Approximate values: calculated results with some random noise added.

Next is Hf migration by the interstitial mechanism in SiO2 (P3221, α-quartz, charge +2) (remark: The lowest form's or the saddle's largest moves, in the smaller cell and then in HSE06, add up to over 0.8 Å, so HSE06's value is less sure; At the highest saddle the closed shell isn't the lowest electronic state), where approximate r2SCAN puts the upper-bound migration barrier for 3D percolation at about 1.90 eV.
At the approximate r2SCAN level, the upper-bound migration barrier for 3D percolation for H migration by the interstitial mechanism in TiO2 (I41/amd, anatase, charge +1) is 0.9 eV.
Here the diffusion barrier in the (1 0 0) plane (upper limit) for boron interstitial migration in monoclinic HfO2 (P21/c, #14, +3 charge state) is given by approximate r2SCAN as about 1.60 eV.
As for N migration by the interstitial mechanism in HfO2 (P21/c, monoclinic, charge -3) (remark: The r2SCAN search in 96 sites also met a path whose top is at only about 1.3 eV), the upper-bound migration barrier for 3D percolation with approximate r2SCAN comes out at 3.1 eV.
The approximate r2SCAN data give the upper-bound migration barrier for 3D percolation for S migration by the vacancy mechanism in GeO2 (P3121, α-quartz, on O's site, paired with a vacancy of O, charge +2) as about 2.4 eV.
